C13H14Cl2SiZr (P-1, No. 2)
functional: ML-r²SCAN+rVV10
E_form: -0.24 eV per atom